compound; symmetry; theory; elastic shear modulus [GPa]
tetragonal Bi₂ZnTi₄; I4/mcm; ML-r2SCAN; 50
Ta15Ga3C8N4; P63mc; ML-r2SCAN; 166
BaHfSe3; Pnma; ML-r2SCAN+rVV10; 30.5
monoclinic ScRaNaSi₂O₇; P2₁/m; ML-r2SCAN+U+rVV10; 49
monoclinic Sc₆C₂ON₂; C2/m; ML-r2SCAN; 120
orthorhombic In₄RhNiSc₂; Amm2; ML-r2SCAN; 36.4
HfMgMn3Zn6Sb3; Fd-3m; ML-PBEsol; 37.8
V3W(PO4)6; P1; ML-r2SCAN+U; 45.7
rhombohedral Nb₂LiS₄; R3̄m; ML-r2SCAN; 33.2
orthorhombic Ba₃O₆S; Cmc2₁; ML-r2SCAN; 13.8
CeY3Rh4; R-3m; ML-r2SCAN; 29.3
CsZrAg3Te3AsSe3; P1; ML-r2SCAN+rVV10; 9.8
orthorhombic ZnMg₂N₂; Ibam; ML-r2SCAN; 65
trigonal In₅Pr₁₂N₉; P31m; ML-r2SCAN+rVV10; 44.2
rhombohedral Ni₃LaLi₂O₈; R3̄; ML-r2SCAN+U; 62
rhombohedral Fe₄TiZr₃P₈; R3m; ML-r2SCAN; 85
tetragonal AlTc₃W₂; P4/mmm; ML-r2SCAN; 135
orthorhombic ReLi₅N₄; Pmmn; ML-r2SCAN; 50
triclinic RuTa₈Ti₇C₁₆; P1̄; ML-r2SCAN; 220
tetragonal Zr₃Ce₂GeN₅; P4/mmm; ML-r2SCAN; 91
rhombohedral TaCo₃Si₂B₆Mo₃; R3m; ML-r2SCAN; 159
tetragonal FeZnMg₂Hf₈; P4̄2m; ML-r2SCAN; 45.3
LaNi4Mn2; I4/mcm; ML-r2SCAN; 48.7
Y2Ti6MnNb3; P4/mmm; ML-r2SCAN; 32.5